## zirconium copper silicide (Zr2CuSi) (space group Pmc2_1), (120) face
ML-DFT-r2SCAN results
surface energy σ: 1.9 J m-2

## Er2TiS5 (space group Pnma), (101) surface
ML-DFT-r2SCAN results
surface energy σ: 0.7 J m-2